compound; symmetry; case; theory; remark; result
rhombohedral Na3Cr3SnO8; R-3m; -; ML-r2SCAN+U; -; effective mass of electrons 1.49 m_e
amorphous 54.8SiO2–24.7Ta2O5–12.3Al2O3–8.2TiO2 (mol%); -; -; ML-r2SCAN+rVV10; a learned potential made the glass; density 4.47 g/cm³
tetragonal ZrTiC2; P4/mmm; (001) face; ML-r2SCAN+rVV10; -; specific surface energy 1.91 J/m^2
NbO(SbO4); P4/n; Sb on Nb's site; ML-r2SCAN with HSE06 band edges; further charges may be stable; donor level (+1/0) above Ev 1.33 eV